Estimated by a model fitted to DFT

Formula; Method; Remark; Ideal work of separation (W_sep) [J/m2]
CuZn(110) on NbC(001) (rock salt structure); ML-r2SCAN+rVV10; this method has passed no lab check, and failed one on pairs that react; 1.9